Neural-network predictions for possibly hypothetical materials.

According to an ML model of a dielectric-dependent hybrid+SOC, BaTiO3/Ca0.5Pb0.5ZrO3 on KTaO3(001) (remark: this method failed a lab check) has a hole barrier from the first layer into the second of -0.9 eV.
According to an ML model of a dielectric-dependent hybrid+SOC, the Sr0.5Pb0.5Zr0.75Ti0.25O3/CaSn0.25Hf0.75O3 interface grown on PbTiO3(001) (remark: this method failed a lab check) has a hole barrier from the first layer into the second of 1.5 eV.
According to an ML model of a dielectric-dependent hybrid+SOC, the SrGe0.25Ti0.75O3/KTaO3 interface grown on KTaO3(001) (remark: this method failed a lab check) has a hole barrier from the first layer into the second of 0.4 eV.
According to an ML model of a dielectric-dependent hybrid+SOC, the BiGaO3/Pb0.5Sr0.5SnO3 interface grown on GdScO3(001) (remark: this method failed a lab check) has a hole barrier from the first layer into the second of 0.4 eV.
At the ML model of a dielectric-dependent hybrid+SOC level, the β-AlBiO3/β-Al0.5In0.25Ga1.25O3 interface grown on β-Al0.75Ga1.25O3(010) (remark: this method failed a lab check) shows a hole barrier from the first layer into the second of 0.8 eV.
According to an ML model of a dielectric-dependent hybrid+SOC, KTaO3/PbZrO3 on Sr0.5Pb0.5ZrO3(001) (remark: this method failed a lab check) has a hole barrier from the first layer into the second of -0.7 eV.
According to an ML model of a dielectric-dependent hybrid+SOC, Ba0.5Sr0.5TiO3/SrHf0.75Ti0.25O3 on GdScO3(001) (remark: this method failed a lab check) has a hole barrier from the first layer into the second of 0.7 eV.
At the ML model of a dielectric-dependent hybrid+SOC level, Ca0.5Pb0.5HfO3/KTaO3 on PbSnO3(001) (remark: this method failed a lab check) shows a hole barrier from the first layer into the second of 0.9 eV.